{"formula": "a-Ga70Ge5Bi16Se9", "xc": "ML-r2SCAN+rVV10", "remark": "a learned potential made the glass", "formation energy per atom [eV/atom]": 0.05}
{"formula": "amorphous 43.8Ta2O5–43.8CaO–12.5B2O3 (mol%)", "xc": "ML-r2SCAN+rVV10", "remark": "a learned potential made the glass", "formation energy per atom [eV/atom]": -3.07}
{"formula": "amorphous 88Al2O3–12Li2O (mol%)", "xc": "ML-r2SCAN+rVV10", "remark": "a learned potential made the glass", "formation energy per atom [eV/atom]": -3.16}
{"formula": "a-Si27Te64Se9", "xc": "ML-r2SCAN+rVV10", "remark": "a learned potential made the glass", "formation energy per atom [eV/atom]": -0.01}
{"formula": "a-Ge43As19Se38", "xc": "ML-r2SCAN+rVV10", "remark": "a learned potential made the glass", "formation energy per atom [eV/atom]": -0.06}
{"formula": "amorphous Ge62Sn24P14 oxide", "xc": "ML-r2SCAN+rVV10", "remark": "a learned potential made the glass", "formation energy per atom [eV/atom]": -1.79}
{"formula": "a-Ge46Se20Te34", "xc": "ML-r2SCAN+rVV10", "remark": "a learned potential made the glass", "formation energy per atom [eV/atom]": -0.01}
{"formula": "amorphous Zr82Al10Mg8 oxide", "xc": "ML-r2SCAN+rVV10", "remark": "a learned potential made the glass", "formation energy per atom [eV/atom]": -3.58}
{"formula": "amorphous Si94Zr6 oxynitride with 79% N", "xc": "ML-r2SCAN+rVV10", "remark": "a learned potential made the glass", "formation energy per atom [eV/atom]": -1.45}
{"formula": "amorphous 39.1La2O3–55.1SiO2–5.8Nb2O5 (mol%)", "xc": "ML-r2SCAN+rVV10", "remark": "a learned potential made the glass", "formation energy per atom [eV/atom]": -3.46}
{"formula": "Fe61Ni27Zr12 metallic glass", "xc": "ML-DFT-r2SCAN", "remark": "a learned potential made the glass", "formation energy per atom [eV/atom]": 0.01}
{"formula": "amorphous 83.5Nb2O5–16.5PbO (mol%)", "xc": "ML-r2SCAN+rVV10", "remark": "a learned potential made the glass", "formation energy per atom [eV/atom]": -2.76}
{"formula": "a-In20Te54S26", "xc": "ML-r2SCAN+rVV10", "remark": "a learned potential made the glass", "formation energy per atom [eV/atom]": -0.20}
{"formula": "Fe78Co10P9Y3 metallic glass", "xc": "ML-DFT-r2SCAN", "remark": "a learned potential made the glass", "formation energy per atom [eV/atom]": -0.01}
{"formula": "amorphous 50.4Nb2O5–40.3TiO2–4.7Al2O3–4.7SiO2 (mol%)", "xc": "ML-r2SCAN+rVV10", "remark": "a learned potential made the glass", "formation energy per atom [eV/atom]": -2.97}
{"formula": "a-Ge53S22Si25", "xc": "ML-r2SCAN+rVV10", "remark": "a learned potential made the glass", "formation energy per atom [eV/atom]": -0.01}
{"formula": "a-Si0.84Mg0.16O1.338N0.335", "xc": "ML-r2SCAN+rVV10", "remark": "a learned potential made the glass", "formation energy per atom [eV/atom]": -2.52}
{"formula": "amorphous Al81B12Ca7 oxynitride with 40% N", "xc": "ML-r2SCAN+rVV10", "remark": "a learned potential made the glass", "formation energy per atom [eV/atom]": -2.36}
{"formula": "Ni55Si36Ta9 metallic glass", "xc": "ML-DFT-r2SCAN", "remark": "a learned potential made the glass", "formation energy per atom [eV/atom]": -0.40}
{"formula": "a-Si86O9B5 (mass density 2.428 g cm⁻³)", "xc": "ML-r2SCAN+rVV10", "remark": "a learned potential made the glass", "formation energy per atom [eV/atom]": -0.07}
{"formula": "amorphous B45La24Zr19Ti12 oxide", "xc": "ML-r2SCAN+rVV10", "remark": "a learned potential made the glass", "formation energy per atom [eV/atom]": -3.22}
{"formula": "amorphous 44.6Sc2O3–33.9B2O3–21.4GeO2 (mol%)", "xc": "ML-r2SCAN+rVV10", "remark": "a learned potential made the glass", "formation energy per atom [eV/atom]": -3.06}
{"formula": "amorphous 66.7SiO2–20Ta2O5–13.3B2O3 (mol%)", "xc": "ML-r2SCAN+rVV10", "remark": "a learned potential made the glass", "formation energy per atom [eV/atom]": -2.89}
{"formula": "a-Al0.63Si0.17P0.13W0.07O0.728N0.728", "xc": "ML-r2SCAN+rVV10", "remark": "a learned potential made the glass", "formation energy per atom [eV/atom]": -2.05}
{"formula": "amorphous Ta80Lu20 oxide", "xc": "ML-r2SCAN+rVV10", "remark": "a learned potential made the glass", "formation energy per atom [eV/atom]": -3.17}
{"formula": "a-Sb5Se82Te13", "xc": "ML-r2SCAN+rVV10", "remark": "a learned potential made the glass", "formation energy per atom [eV/atom]": 0.08}
{"formula": "amorphous 91SnO2–9ZrO2 (mol%)", "xc": "ML-r2SCAN+rVV10", "remark": "a learned potential made the glass", "formation energy per atom [eV/atom]": -1.90}
{"formula": "a-Si71N16H6O7 (mass density 2.369 g cm⁻³)", "xc": "ML-r2SCAN+rVV10", "remark": "a learned potential made the glass", "formation energy per atom [eV/atom]": -0.38}
{"formula": "Fe73P15C6Si6 metallic glass", "xc": "ML-DFT-r2SCAN", "remark": "a learned potential made the glass", "formation energy per atom [eV/atom]": -0.04}
{"formula": "a-Al0.51Ta0.49O1.706N0.19", "xc": "ML-r2SCAN+rVV10", "remark": "a learned potential made the glass", "formation energy per atom [eV/atom]": -2.91}
{"formula": "amorphous Zn82Sn18 oxide", "xc": "ML-r2SCAN+rVV10", "remark": "a learned potential made the glass", "formation energy per atom [eV/atom]": -1.60}
{"formula": "amorphous 52.9SnO2–16.8In2O3–12.3P2O5–18.1WO3 (mol%)", "xc": "ML-r2SCAN+rVV10", "remark": "a learned potential made the glass", "formation energy per atom [eV/atom]": -1.98}